SiC12 (Fm-3m) was studied in ML-DFT-r2SCAN, where its estimated energy band gap equals 1.0 eV.

a film of CoSn2 on Si (110) was studied in ML-r²SCAN with HSE06 band edges (remark: this method failed a lab check), where its Ec − EF at the interface equals 0.6 eV.